Estimates for ideal, clean interfaces

Q: What does ML-estimated r2SCAN+rVV10 give for I4/mmm K2UO4(001) on Fm-3m PbS(111)?
A: The work of interfacial separation is 0.28 J m⁻².

Task: estimate the ML-estimated r2SCAN+rVV10 result for a HfN (100)/NaInSe$_2$ (11-20) stack (remark: this method failed a lab check: work of separation).
Answer: work of interfacial separation 1.43 J m⁻²

Task: estimate the ML-estimated r2SCAN+rVV10 result for P213 PtAl(111) on P63/mmc Be(0001).
Answer: work of interfacial separation 3.42 J m⁻²

Q: What does ML-estimated r2SCAN+rVV10 give for Fm-3m PtSn2(110) on Pm-3n Nb3Sn(110)?
A: The work of interfacial separation is 3.02 J m⁻².